Machine-learning estimates for known or invented materials (not first-principles results):

- Zr<sub>2</sub>Mn<sub>2</sub>In [Cmmm, no. 65]: ML-r2SCAN meta-GGA predicted band gap 0.00 eV
- Cs<sub>2</sub>Al<sub>2</sub>P<sub>2</sub>O<sub>7</sub>(110) slab [Imm2, no. 44], from the bulk band edges: ML-HSE06 hybrid DFT ionisation energy 5.87 eV
- MnSn2(BO3)2 [C2/m], at 300 K: ML-r2SCAN+U+rVV10 lattice thermal conductivity without isotope scattering 3.4 W/mK
- c-BN(001) with a VFe overlayer: ML-r2SCAN meta-GGA energy per unit interface area 3.96 J m-2
- CaW4O12 [Im-3m]: ML-r2SCAN+U formation energy from the elements -2.38 eV atom⁻¹
- Co<sub>2</sub>Mn(PO<sub>4</sub>)<sub>2</sub> [P2<sub>1</sub>/c, no. 14]: ML-r2SCAN+U hole effective mass m<sub>p</sub>* 14.1 mₑ
- monoclinic zirconia(11-1) deposited on α-CdP<sub>2</sub>(100): ML-r2SCAN+rVV10 with HSE06 band edges valence band offset (ZrO<sub>2</sub> relative to CdP<sub>2</sub>) -2.97 eV
- amorphous Ni<sub>0.65</sub>In<sub>0.13</sub>Ge<sub>0.1</sub>S<sub>0.12</sub>: ML-r2SCAN+rVV10 (remark: a learned potential made the glass) formation energy per atom (E<sub>form</sub>) -0.20 eV atom⁻¹